Values estimated by a neural network for real and hypothetical materials (not simulated directly):

[ML-r²SCAN] melt-quenched amorphous Si0.66Al0.2P0.14O0.88N0.72 (remark: a learned potential made the glass): static k value = 6.64
[ML-r²SCAN] FeAgLi2 (R-3m, #166): shear modulus μ = 22.5 GPa
[ML-r2SCAN+U] Ni2CuF6 (P4_2/mnm, #136): shear modulus μ = 37.7 GPa
[ML-r²SCAN] Ba6Ca9Al2In3As15 (P4/mmm): orientation-averaged linear expansion coefficient α(300 K) = 15.0 ppm/°C
[ML-r2SCAN+rVV10] amorphous Hf45Si29La26 oxide (remark: a learned potential made the glass): elastic modulus = 99 GPa
[ML-r2SCAN+U and HSE06] MoLi3O4 (P2_12_12_1, #19): εs = 12.3
[ML-HSE06] CuS5 (C2), N on S's site (remark: further charges may be stable): E(0/-) - E_VBM = 0.86 eV
[ML-r2SCAN+U] K2CuSrF6 (P21/c): me* = 33 m_e
[an ML model of a learned potential] melt-quenched amorphous Se58Ge18Ga14Sb10: mass density ρm = 4.76 g/cm³
[ML-r2SCAN+rVV10 with HSE06 band edges] RaSiP2 (C2/c, #15), substitutional tin impurity at the radium site (remark: further charges may be stable): E(0/-) - E_VBM = 1.52 eV
[ML-r2SCANh] La2RhRuO8 (Cmc21): εs = 24.9
[ML-r2SCAN+U] IrMnBa2O6 (P2_1/c, #14), neutral iridium-site vacancy, Ir-rich limit: E_f = 2.90 eV
[ML-r²SCAN] Ge in Ni at 700 K: GB segregation free energy = -0.37 eV
[ML-r2SCAN+rVV10] BiSc(110) surface (Fm-3m, #225): surface formation energy = 0.97 J/m2
[an ML model of a learned potential] melt-quenched amorphous S43Ga37Sb20: mass density ρm = 4.22 g/cm³
[ML-r²SCAN] Sn3InPt4Y2(001) surface (P-4m2, #115): E_vac − EF = 3.99 eV
[an ML model of the study of a defect (r2SCAN+rVV10, against HSE06's band edges)] CdSb2 (I4_122, #98), argon interstitial (remark: further charges may be stable): E_f(defect) at EF = (EV + EC)/2 for the most favorable chemical potentials = 1.40 eV
[ML-r2SCANh] Hg4Cd2Ce3O12 (P312, #149): εs = 15.4
[ML-r2SCAN with hybrid band edges] amorphous P2Zr2O9 on Si (remark: a learned potential made the glass; this method failed a lab check): conduction band offset (P2Zr2O9 minus Si) = 2.17 eV
[ML-G0W0 with spin-orbit coupling] Al2Ga2CuSb3Te2 (I-4m2, #119): estimated E_gap = 1.09 eV
[ML-r²SCAN] InPd3Mg3(0001) surface (R-3m, #166): E_vac − EF = 3.79 eV
[ML-HSE06] H22C25O5 (P-1, #2), substitutional phosphorus impurity at the carbon site (remark: further charges may be stable): E(0/-) - E_VBM = 2.41 eV
[ML-r²SCAN] Ga2CaAs2 (P2/m, #10), evaluated at temperature T = 300 K: lattice thermal conductivity without isotope scattering = 5.2 W/(m·K)
[ML-r2SCAN+rVV10] MnAg2SbSe4 (Pmn2_1, #31): incompressibility = 45.9 GPa